Calculated results with some random noise added

When the first-neighbour pair formed by the Ti_Hf substitutional defect and Al occupying one Hf site in monoclinic HfO2 (space group P21/c) is calculated with approximate HSE06, the transition level above valence band (-2/-3) is 4.95 eV.